Properties predicted by machine learning for possibly hypothetical materials.

an ML model of a dielectric-dependent hybrid + spin-orbit coupling run on LaGaxSc1−xO3 (x = 0.75)/strontium stannate heterostructure on a (001) NdScO3 substrate (remark: this method failed a lab check) finished: valence band offset of the first layer with respect to the second layer = 0.67 eV
an ML model of a dielectric-dependent hybrid + spin-orbit coupling run on SrxPb1−xSnO3 (x = 0.5)/YGaxIn1−xO3 (x = 0.5) heterostructure on a (001) AgSbO3 substrate (remark: this method failed a lab check) finished: valence band offset of the first layer with respect to the second layer = 0.69 eV
an ML model of a dielectric-dependent hybrid + spin-orbit coupling run on SrHf0.25Ti0.75O3/NaTaO3 on K0.5Ag0.5TaO3(001) (remark: this method failed a lab check) finished: valence band offset of the first layer with respect to the second layer = 0.24 eV
an ML model of a dielectric-dependent hybrid + spin-orbit coupling run on SrxPb1−xHfO3 (x = 0.5)/lanthanum indate heterostructure on a (001) BiIn0.75Lu0.25O3 substrate (remark: this method failed a lab check) finished: valence band offset of the first layer with respect to the second layer = 0.59 eV